Estimates for ideal, clean interfaces

Formula, Theory, Remark, Work of separation [J/m²]
P6_3/mmc Pt2Si3(0001)/Pm-3m LaMg(111), surrogate r2SCAN+rVV10, -, 2.72
P6_3/mmc Ti(10-10)/Pnma TiB(101), surrogate r2SCAN+rVV10, -, 5.37
Fd-3m LuRh2(111)/Fm-3m Rh(100), surrogate r2SCAN+rVV10, -, 4.7
Pm-3m HoTl(111)/Fm-3m Pt(100), surrogate r2SCAN+rVV10, -, 4.61
Pcca BiGaO3(001)/Pm-3m TlCl(100), surrogate r2SCAN+rVV10, -, 0.34
I4/m Zr5Te4(110)/Pnma TiSi(110), surrogate r2SCAN+rVV10, -, 1.34
P4/mmm CuAu(001)/P4_2/mnm RuO2(110), surrogate r2SCAN+rVV10, -, 2.46
I4/mmm Ca2ZnN2(001)/I-42m Cu2CdSnS4(001), surrogate r2SCAN+rVV10, -, 0.86
Fm-3m Pt(110) on P63/mcm Sc5Ge3(0001), surrogate r2SCAN+rVV10, -, 5.68
Pbcn MgTe2O5(010)/P3_121 BiPO4(0001), surrogate r2SCAN+rVV10, -, 0.96
P4/nmm BaHI(001)/Pmc2_1 ScAlN2(110) [wurtzite (10-10)], surrogate r2SCAN+rVV10, -, 0.62
C2/m Ga4GeO8(001)/Fm-3m Rb2SnCl6(110), surrogate r2SCAN+rVV10, -, 0.32
Fm-3m Al(111)/Pm-3m TiTc(111), surrogate r2SCAN+rVV10, -, 4.29
P6_3/mmc Nb2GaC(0001)/Pnma IrSi(010), surrogate r2SCAN+rVV10, -, 5.05
Pmmn TaNi3(010)/Pbcn W2C(010), surrogate r2SCAN+rVV10, -, 5.27
Pm-3m ScAl3(100) on I4/mcm Ta2B(001), surrogate r2SCAN+rVV10, -, 4.2
R-3m KNdTe2(10-14)/P2_1/c LaTaO4(100), surrogate r2SCAN+rVV10, -, 0.68
Pm-3m RuAl(100)/P4/mbm Mo3B2(100), surrogate r2SCAN+rVV10, -, 5.72
I-42d SiO2(001)/P6_3mc CdBr2(0001), surrogate r2SCAN+rVV10, -, 0.48
P-6m2 TaN(10-10)/I4/mmm Ba4As2O(101), surrogate r2SCAN+rVV10, this method failed a lab check: work of separation, 0.84
I4/mmm TiAl3(112) on Pm-3m ThTe(110), surrogate r2SCAN+rVV10, -, 1.98
La(001) on MgTiO3(10−14) (ilmenite structure), surrogate r2SCAN+rVV10, this method failed a lab check: a work of adhesion's change between two substrates, 1.22
Fm-3m Pb(100)/Cmcm LaRh(010), surrogate r2SCAN+rVV10, -, 1.62
Pm-3m NdB6(111)/Fm-3m LiI(100), surrogate r2SCAN+rVV10, this method failed a lab check: work of separation, 0.37